Properties predicted by machine learning for real and hypothetical materials

a-Al₀.₅₁Hf₀.₄₄Ti₀.₀₅O₁.₇₅ | ML-r²SCAN+rVV10 (remark: a learned potential made the glass) | formation energy per atom (E_form) -3.5 eV per atom
amorphous lanthanum hafnium oxynitride (Hf/(La+Hf) = 0.33, N/(N+O) = 0.06) | ML-r²SCAN+rVV10 (remark: a learned potential made the glass) | formation energy per atom (E_form) -3.6 eV per atom
amorphous Si52Ti48 oxide | ML-r²SCAN+rVV10 (remark: a learned potential made the glass) | formation energy per atom (E_form) -3.1 eV per atom
amorphous Co₀.₅₈Fe₀.₂₃B₀.₁₉ alloy | ML-r2SCAN (remark: a learned potential made the glass) | formation energy per atom (E_form) 0.0 eV per atom
amorphous Al37S27Se36 | ML-r²SCAN+rVV10 (remark: a learned potential made the glass) | formation energy per atom (E_form) -1.0 eV per atom
amorphous In49Ga31P20 oxide | ML-r²SCAN+rVV10 (remark: a learned potential made the glass) | formation energy per atom (E_form) -2.1 eV per atom
a-Ge₀.₄₆Ga₀.₃Mg₀.₂₄O₁.₆₁ | ML-r²SCAN+rVV10 (remark: a learned potential made the glass) | formation energy per atom (E_form) -2.1 eV per atom
amorphous Sc79W10H11 at 2.283 g/cm³ | ML-r²SCAN+rVV10 (remark: a learned potential made the glass) | formation energy per atom (E_form) 0.1 eV per atom
amorphous Al62Si25Sr13 oxide | ML-r²SCAN+rVV10 (remark: a learned potential made the glass) | formation energy per atom (E_form) -3.2 eV per atom
amorphous Zr56Al44 oxynitride with 6% N | ML-r²SCAN+rVV10 (remark: a learned potential made the glass) | formation energy per atom (E_form) -3.3 eV per atom
a-Ge₀.₅₅Te₀.₂₇Se₀.₁₈ | ML-r²SCAN+rVV10 (remark: a learned potential made the glass) | formation energy per atom (E_form) 0.0 eV per atom
a-Ta₀.₁₇Si₀.₅₄N₀.₁₄H₀.₁₅ (2.765 g/cm3) | ML-r²SCAN+rVV10 (remark: a learned potential made the glass) | formation energy per atom (E_form) -0.1 eV per atom